Estimates for ideal, clean interfaces

When TiH2(101) (I4/mmm) covered by PtSn(10-10) (P6_3/mmc) is calculated with estimated r²SCAN+rVV10, the work of separation is 1.2 J/m2.